* amorphous ZnO on InGaAs2: ML-r2SCAN with hybrid band edges (remark: a learned potential made the glass; this method failed a lab check) electron tunneling barrier 0.3 eV
* barium bromapatite (Ba5(PO4)3Br): ML-hybrid DFT (HSE06) high-frequency dielectric constant ε∞ 2.9
* Mn6Ge3C4N2O3 (space group P63mc, no. 186): ML-hybrid DFT (HSE06) predicted Eg 0.1 eV
* Ca2GaSbO6 (space group I4/m, no. 87), neutral antimony monovacancy, Sb-rich: ML-DFT (r2SCAN) formation enthalpy 11.4 eV